Machine-learning estimates, not calculations

| formula | theory | remark | work of separation [J/m^2] |
|---|---|---|---|
| Pt₂Si(100) [I4/mmm]/BaTe₃(101) [P4̄2₁m] interface | surrogate r2SCAN+rVV10 | this method failed a lab check: work of separation | 1.22 |
| Mo₂N(101) [I4₁/amd]/Xe(110) [Fm3̄m] interface | surrogate r2SCAN+rVV10 | this method failed a lab check: work of separation | 0.33 |
| RuO₂(110) [P4₂/mnm]/AlB₂(101̄2) [P6/mmm] interface | surrogate r2SCAN+rVV10 | - | 4.22 |
| AlN(101̄0) [P6₃mc]/Cu₂MgSiSe₄(010) [Pmn2₁] interface | surrogate r2SCAN+rVV10 | - | 0.99 |
| YGa₂(101̄1) [P6/mmm]/SrCuAs(0001) [P6₃/mmc] interface | surrogate r2SCAN+rVV10 | this method failed a lab check: work of separation | 0.84 |
| P63/mmc Cd(0001) on I4/mcm CoSn2(101) | surrogate r2SCAN+rVV10 | - | 0.99 |
| Nb₂C(011̄1) with a Rh(111) overlayer | surrogate r2SCAN+rVV10 | this method has passed no lab check, and failed one on pairs that react | 4.81 |
| CaSnO₃(010) [Pnma]/CaZn₂As₂(101̄1) [P3̄m1] interface | surrogate r2SCAN+rVV10 | - | 1.38 |
| LaNbO₄(221̄) [C2/c]/Ag₃AsS₄(010) [Pmn2₁] interface | surrogate r2SCAN+rVV10 | - | 0.74 |
| Co₂MnSi(110) [Fm3̄m]/Bi₂SiO₅(100) [Cmc2₁] interface | surrogate r2SCAN+rVV10 | this method failed a lab check: work of separation | 1.75 |
| PrH₂(110) [Fm3̄m]/TaN(101̄1) [P6̄2m] interface | surrogate r2SCAN+rVV10 | - | 2.11 |
| TiB(001) [Pnma]/KNdS₂(101̄4) [R3̄m] interface | surrogate r2SCAN+rVV10 | this method failed a lab check: work of separation | 1.53 |